Learned estimates of DFT results for possibly hypothetical materials (not first-principles results)

Crystal	Symmetry	Case	Theory	Remark	Result
1L α-In2Se3 (octahedral In down)/CoSi2(111)	-	-	ML-r2SCAN+rVV10 with HSE06 band edges	this method failed a lab check	Schottky barrier Φ_n -0.4 eV
ZnSc2GeN4	I-4	-	ML-r2SCAN+rVV10, quasi-harmonic to first order	-	mean linear thermal expansion coefficient at 300 K from r2SCAN 3 ppm/°C
cesium orthovanadate (Cs3VO4)	Pnma	(1 0 1) face	ML-r2SCAN+rVV10	-	ionization potential 3.9 eV
amorphous 44WO3–40SiO2–16BaO (mol%)	-	-	ML-r2SCAN with HSE06's shift	a learned potential made the glass; this method failed a lab check	predicted optical gap E_opt from Tauc extrapolation 4.4 eV
La2O2(SO4)	C2/c	O and S on each other's sites, charge: 0	ML-DFT-r2SCAN	-	defect formation energy E_form of a closely spaced antisite pair 11.6 eV
AgUF6	P4_2/mcm	-	ML-r2SCAN+U	-	compression modulus 43 GPa
SnSSe (2L)	-	-	ML-r2SCAN+rVV10	this method failed a lab check	work of adhesion 0.25 J/m^2
R-3m Ca2AsI(0001) on C2/m HgCdO2(100)	-	-	ML-r2SCAN+rVV10 with HSE06 band edges	-	VBM of the film relative to the substrate 1.4 eV
I41/amd Sn(100) on 4H SiC(11-20)	-	-	ML-r2SCAN+rVV10	this method failed a lab check	interfacial work of separation 1.7 J/m^2
P4Se4	I-42m	S substitutional on P (SP)	ML-DFT-HSE06	further charges may be stable	(+/0) charge transition level above the VBM 0.9 eV
BaLa3Sc3Te4O9	P-4m2	-	ML-DFT-r2SCAN	without LO-TO splitting	ω_max(Γ) 635 cm-1
Ac3Pa2SbO12	P2/c	-	ML-r2SCAN+rVV10	-	elastic shear modulus 62 GPa
ZrO2 with a largely disordered Hf3Bi metal gate, with 7 interfacial O atoms per nm²	-	-	ML-DFT-r2SCAN	a learned potential made the glass	unrelaxed work of separation 3.6 J/m^2
KNa2AsBr6	R-3	-	ML-r2SCAN+rVV10	-	CBM effective mass 1.8 mₑ
Sr2ZnSiS5	Cc	-	ML-DFT-r2SCAN	-	heat of formation -1.6 eV/atom
La7Zn6RhO21	R-3	neutral Zn-site vacancy (VZn), Zn-rich chemical potentials	ML-DFT-r2SCAN	-	formation energy E_f 4.4 eV
MgPaNb2Mo2O12(20-21) surface	P-31c	-	ML-r2SCAN+U+rVV10	-	ionization potential 5.3 eV
I4_1/a SrMoO4(001)/P4_2/mnm SnO2(101)	-	-	ML-r2SCAN+rVV10	this method failed a lab check	interfacial work of separation 1.4 J/m^2
SrY3Al2	Pmc2_1	-	ML-DFT-r2SCAN	-	heat of formation -0.3 eV/atom
Y5AgCaBi	Fmmm	-	ML-DFT-r2SCAN	-	elastic shear modulus 26 GPa
Cs3Mg2I2Br5	I4/mmm	-	ML-r2SCAN+rVV10	-	heat of formation -1.8 eV/atom
Ta6RuSb2(10-10) surface	P-62m	-	ML-DFT-r2SCAN	-	surface energy γ 1.6 J/m^2
amorphous Ca63Ge26Mg11	-	-	ML-DFT-r2SCAN	a learned potential made the glass; the modulus is about 15% above a fully relaxed glass's	Young's modulus of elasticity 30 GPa
ScAu4Zn(11-20) surface	P-6m2	-	ML-DFT-r2SCAN	-	surface energy γ 1.0 J/m^2